Predictions of a model fitted to DFT for possibly hypothetical materials (not simulated directly):

Calculations on Nd2MgNi2 (P4/mbm) with ML-r2SCAN (remark: 4f levels left out) yield a predicted VBM–CBM gap of 0.0 eV.
With ML-r2SCAN, we obtain for TiSn3O5 (P4mm) a predicted VBM–CBM gap of 1.3 eV.